Calculated results with some random noise added

According to approximate HSE06, a missing aluminum atom next to a vacancy on the nitrogen site in wurtzite AlN (remark: at or just beyond a band edge in HSE06) has a -2/-3 level, VBM-referenced of 5.74 eV.
According to approximate HSE06, C at an O site next to a Sc_Zr substitution in monoclinic ZrO2 in P21/c (remark: C_O–Sc_Zr(+3) has rearranged away from the named sites) has a location of ε(+5/+3) above the valence band edge of 2.96 eV.